Estimated by a model fitted to DFT

wurtzite ZnO, As atom occupying a Zn site next to Br in place of one O atom by estimated HSE06 (remark: shallow levels aren't counted) => thermodynamic charge transition level (+2/+1) from the valence band 2.44 eV
4H-SiC (P63mc), nearest-neighbor pair of substitutional platinum on the carbon sublattice and gallium on the silicon site by ML-estimated HSE06 (remark: shallow levels aren't counted) => E(0/-1) − E_VBM 2.16 eV
sapphire (aluminum(III) oxide), fluorine dopant on an oxygen site neighboring a vanadium interstitial by ML-estimated HSE06 (remark: shallow levels aren't counted) => E(0/1-) - E_VBM 7.06 eV
hexagonal La2O3, Ca on the La site paired with a Cu_i interstitial by estimated HSE06 (remark: shallow levels aren't counted) => transition level above valence band (0/-2) 4.68 eV
monoclinic HfO2, complex of the Hf vacancy and a Fe atom at an interstitial site by ML-HSE06 (remark: shallow levels aren't counted) => energy of the +2/+1 transition above the valence band top 1.39 eV
h-BN (P63/mmc), interstitial H next to interstitial Li by ML-estimated HSE06 (remark: shallow levels aren't counted) => transition level above valence band (+2/0) 1.53 eV
C (Fd-3m), S occupying one C site and a single Se atom replacing C side by side by ML-HSE06 (remark: shallow levels aren't counted) => location of ε(+1/0) above the valence band edge 2.83 eV
Hf0.5Zr0.5O2 in hafnia's polar orthorhombic form, with Hf and Zr in alternate (001) planes, Ta-on-Hf substitution adjacent to the Re_Zr substitutional defect by ML-HSE06 (remark: shallow levels aren't counted) => thermodynamic charge transition level (+2/+1) from the valence band 3.5 eV
alpha-quartz SiO2 (P3221), O_Si-Zr_Si pair by surrogate HSE06 (remark: shallow levels aren't counted) => thermodynamic 0/-1 level above the valence band 4.65 eV
rutile SnO2 (P42/mnm), K_i interstitial paired with interstitial Sn by ML-estimated HSE06 (remark: shallow levels aren't counted) => transition level above valence band (+3/+2) 2.58 eV